Calculated results with some random noise added

Calculations on Si on the Zr sublattice and Mg on the Zr sublattice side by side in monoclinic ZrO2 with approximate HSE06 (remark: the host may rearrange around Mg_Zr–Si_Zr(0)) yield a binding energy (positive if they attract) (between neutral defects) of 0.74 eV. With approximate HSE06, we obtain for Mn migration by the interstitial mechanism in SiC in F-43m (3C, charge +1) (remark: At the highest saddle the closed shell isn't the lowest electronic state; If the spin changes on the way, to 4 unpaired electrons, the barrier in r2SCAN could be as low as 2.45 eV; If the spin changes on the way, to 4 unpaired electrons, the barrier in HSE06 could be as low as 2.24 eV; If the spin changes on the way, to 2 unpaired electrons, the barrier in r2SCAN in the smaller cell could be as low as 3.25 eV) a hopping barrier for long-range diffusion (in all three dimensions) of 4.49 eV. With approximate HSE06, we obtain for a C atom occupying an As site next to the Al vacancy in zinc-blende AlAs in F-43m (remark: C_As–v_Al(0) can rearrange into a lower defect; C_As–v_Al can rearrange into a lower defect) a position of the 0/-1 level above the VBM of 0.69 eV. With approximate HSE06, we obtain for a complex of Al occupying one Hf site and Ta at a site normally held by Hf at nearest-neighbour separation in Hf0.5Zr0.5O2 in hafnia's polar orthorhombic form, with Hf and Zr in alternate (001) planes a binding energy (positive if they attract) (Al_Hf(-1) + Ta_Hf(0) → Al_Hf–Ta_Hf(-1)) of -0.13 eV. Calculations on a complex of one Si atom in place of a host N atom and Al at a site normally held by Si at nearest-neighbour separation in beta-Si3N4 in P63/m with approximate HSE06 yield a thermodynamic 0/-2 level above the valence band of 3.9 eV. With approximate HSE06, we obtain for Zr on the Al sublattice in the first coordination shell of F occupying one O site in sapphire (Al2O3) an energy gain upon F_O(-1) + Zr_Al(-1) → F_O–Zr_Al(-2) of 2.15 eV. With approximate HSE06, we obtain for the N interstitial paired with one Y atom in place of a host Al atom at nearest-neighbour distance in wurtzite AlN a ε(+3/+2) − E_V of 0.29 eV. Calculations on a nitrogen atom at an interstitial site beside carbon at a gallium site in wurtzite GaN with approximate HSE06 yield a (+3/+2) level measured from the valence band maximum of 0.51 eV. With approximate r2SCAN, we obtain for S interstitial with charge -2 in monoclinic HfO2 (remark: r2SCAN's barrier changed by +0.62 eV from the smaller supercell to the larger, so it may not be converged in the cell's size; The r2SCAN search in 240 sites also met a path whose top is at only about 1.2 eV) a long-range migration barrier (within the (1 0 0) plane) of 2.04 eV. Calculations on the 0 state of the interstitial Ag atom in fluorite CaF2 (unpaired electrons: 1) with approximate r2SCAN yield a migration barrier (in all three dimensions) of 0.9 eV. Calculations on Ga vacancy in zinc-blende GaAs with approximate HSE06 (remark: v_Ga can rearrange into a lower defect) yield a -2/-3 level relative to the VBM of 0.64 eV. With approximate hybrid DFT (HSE06), we obtain for a defect pair of vanadium at an interstitial site and a gold substitutional in diamond cubic silicon an association energy for (Au_Si-vanadium_i)^• formed from Au_Si^× + vanadium_i^• (positive means attraction) of 1.11 eV. Calculations on mobile interstitial Co, q = +1 in ZnS (zinc-blende, unpaired electrons: 2) with approximate r2SCAN yield a long-range migration barrier (in all three dimensions) of 0.55 eV. Calculations on mobile interstitial Ta, q = +5 in anatase TiO2 with approximate r2SCAN (remark: In r2SCAN a form with the displaced host atom further from the guest, or the host further rearranged, lies up to 0.3 eV below the lowest compact form) yield an activation energy for migration (in all three dimensions) of 2.43 eV. With approximate HSE06, we obtain for F on O's site next to Si on Hf's site in hafnon, HfSiO4 an energy released by the reaction F_O(+1) + Si_Hf(0) → F_O–Si_Hf(+1) of 0.95 eV. With approximate r2SCAN, we obtain for diffusing Na interstitials in the +1 charge state in C in Fd-3m (diamond-cubic) a migration barrier (in all three dimensions) of 1.8 eV. Calculations on Li migration by the interstitial mechanism in SiO2 in P3221 (α-quartz, charge +1) with approximate r2SCAN yield a migration enthalpy (along [0 0 1]) of 0.01 eV. With approximate HSE06, we obtain for the 1NN complex of the Ga monovacancy with a single F atom replacing O in beta-Ga2O3 in C2/m (remark: v_Ga can rearrange into a lower defect) an energy gain upon F_O(+1) + v_Ga(0) → F_O–v_Ga(+1) of 0.76 eV. With approximate HSE06, we obtain for a nearest-neighbor pair of a vacancy on the Ge site and Sn in place of one Ge atom in SiGe, ordered as zinc blende (the real alloy is random) (remark: Sn_Ge–v_Ge(0) can rearrange into a lower defect; Sn_Ge(0) can rearrange into a lower defect; v_Ge(0) can rearrange into a lower defect) an energy released by the reaction Sn_Ge(0) + v_Ge(0) → Sn_Ge–v_Ge(0) of 0.76 eV. With approximate HSE06, we obtain for substitutional Ta on the W sublattice beside an O_S substitution in 2H-WS2 a binding energy at E_F = mid-gap of 0.58 eV. With approximate HSE06, we obtain for the interstitial Ni atom in the +2 charge state in wurtzite BeO (unpaired electrons: 2) a migration enthalpy (within the (0 0 1) plane) of 1.12 eV. Calculations on the N_O-H_i complex in rutile SnO2 with approximate HSE06 yield a transition level above valence band (+2/+1) of 0.11 eV. Calculations on a vacancy on the O site in bixbyite Sc2O3 with approximate HSE06 yield a E(+1/0) − E_VBM of 3.86 eV. With approximate HSE06, we obtain for a single H interstitial with a single Cl atom replacing O as its nearest neighbour in Cu2O in Pn-3m a binding energy (positive if they attract) (Fermi level at the valence band's top) of 0.12 eV. With approximate r2SCAN, we obtain for Ti-site Pt with an adjacent Ti vacancy in TiC (rock-salt) (remark: The search reached its limit of time before it had tried every likely hop, so a lower path is likelier than usual; In r2SCAN the search met a form with two or more host atoms on other elements' sites, 3.2 eV under the path's top; The C atoms round a vacancy of Ti can bond to each other in many ways, of which a search meets only some) an activation energy for migration (in all three dimensions) of 5.18 eV. With approximate HSE06, we obtain for the N_B-V_B complex in h-BN in P63/mmc (remark: N_B–v_B(+3) can rearrange into a lower defect; a lower state of N_B–v_B(+3) may be missing; N_B–v_B(+3) may not be converged; N_B(+2) may not be converged; v_B can rearrange into a lower defect) a binding energy (attraction positive) for N_B(+2) + v_B(0) + h⁺ → N_B–v_B(+3) of 4.24 eV. With approximate HSE06, we obtain for interstitially diffusing H in charge state +1 in zinc-blende GaSb a migration barrier (in all three dimensions) of 0.5 eV.